* Sr$_3$Ni gate on amorphous Al$_2$O$_3$: ML-r2SCAN (remark: a learned potential made the glass; this method failed a lab check) effective metal work function 3.2 eV
* MgCa$_2$As$_2$ (P6$_3$cm), at 300 kelvin: ML-r2SCAN+rVV10 lattice thermal conductivity κ$_{pure}$ of isotopically pure material 3 W m⁻¹ K⁻¹